compound; symmetry; system; theory; remark; result
Cu impurity in Au at T = 750 K; -; -; ML-DFT-r2SCAN; -; Gibbs free energy of grain boundary segregation -0.16 eV
Cu2NiO2; C2/c; -; ML-r2SCAN+U; -; modulus of rigidity 18.9 GPa
Na2HgSiSe4; I-42m, No. 121; vacancy on the Na sublattice; ML-r2SCAN+rVV10 with HSE06 band edges; further charges may be stable; acceptor ionization energy (0/-) 0.33 eV
C12H16N2O6S2; P2_1/c, No. 14; -; ML-DFT-HSE06; -; estimated band-gap energy 4.27 eV
Sr4Cd2Sb2S3(0001) slab; P-3m1, No. 164; -; ML-r2SCAN+rVV10; -; surface energy 0.51 J m⁻²
6H-SiC (000-1)–Ta3B4 interface; -; -; ML-r2SCAN with HSE06 band edges; this method failed a lab check; electron barrier height 0.68 eV
Ga2BiBP4(001) slab; P2, No. 3; from the bulk band edges; ML-DFT-HSE06; -; VBM depth below vacuum 4.63 eV
1L-ZrS2 supported on Ni (111); -; -; ML-r2SCAN+rVV10; -; ideal work of separation (unrelaxed) 1.60 J m⁻²